Within ML-r2SCAN+rVV10 and HSE06, BaSiS3 [P21/c, monoclinic] is found to have an ε(0) of 10.0. Se2O3 [R-3c] was studied in ML-PBEsol+U, where its ε(0) equals 14.1. Within ML-r2SCANh, HfWO5 [Pnma, orthorhombic] is found to have an ε(0) of 10.1. BaSi3B2S10 [P1, triclinic] was studied in ML-r2SCAN, where its ε(0) equals 8.9. Within ML-r2SCAN, ScAgHfS4 [Imma, orthorhombic] is found to have an ε(0) of 20.9. CsLiHg2Br6 [R-3, rhombohedral] was studied in ML-r2SCAN and r2SCAN+rVV10, where its ε(0) equals 10.6. GeSb2PS6 [P1, triclinic] was studied in ML-PBEsol+U, where its ε(0) equals 17.6. Within ML-B3LYP, scheelite CaWO4 is found to have an ε(0) of 10.3. Within ML-HSE06, MgSbBSe3 [P21, monoclinic] is found to have an ε(0) of 11.1. ZnV2O(PO4)2 [Pnma] was studied in ML-r2SCAN+U and HSE06, where its ε(0) equals 9.8. La2SeF4 [P-1, triclinic] was studied in ML-r2SCAN, where its ε(0) equals 15.7. Y7HfW7SiO32 [P1, triclinic] was studied in ML-r2SCAN+U, with PBEsol+U's ε∞, where its ε(0) equals 18.8. Within ML-r2SCAN, TlAlSe2 [I-4m2] is found to have an ε(0) of 27.3. AgCuZrS3 [Pnma, orthorhombic] was studied in ML-r2SCAN and r2SCAN+rVV10, where its ε(0) equals 21.5. Zr(TeO3)2 [P21, monoclinic] was studied in ML-r2SCAN, where its ε(0) equals 13.3. Within ML-r2SCAN, TiSn6O8 [I-4, tetragonal] is found to have an ε(0) of 15.4. CsPrCdS3 [Cmcm] was studied in ML-r2SCAN, where its ε(0) equals 11.6. Na3Mg(CO3)2F [Fd-3] was studied in ML-r2SCAN, where its ε(0) equals 5.86. BeCoAlO4 [P4122] was studied in ML-r2SCAN+U and HSE06, where its ε(0) equals 8.4. ReO2F3 [P21/c] was studied in ML-r2SCAN and r2SCAN+rVV10, where its ε(0) equals 5.08. Al3In5Ga2F30 [P1, triclinic] was studied in ML-r2SCAN, where its ε(0) equals 5.96. Mg5Zn4O9 [C2/m, monoclinic] was studied in ML-r2SCANh, where its ε(0) equals 14.1. Ca2PdH4 [Pnma, orthorhombic] was studied in ML-r2SCAN, where its ε(0) equals 15.6. LiSc3O5 [Pna21, orthorhombic] was studied in ML-r2SCAN, where its ε(0) equals 17.7.